Calculated results with some random noise added

monoclinic zirconium oxide (space group No. 14), niobium-hydrogen pair (Nb_{Zr}–H_{i}) by approximate DFT-HSE06 => binding energy (positive if they attract) (Nb_Zr(+1) + H_i(+1) → Nb_Zr–H_i(+2)) 0.04 eV
monoclinic gallia, beryllium-zinc pair (Be_{Ga}–Zn_{Ga}) by approximate DFT-HSE06 => binding energy (positive if they attract) (Be_Ga(0) + Zn_Ga(0) → Be_Ga–Zn_Ga(0)) 0.78 eV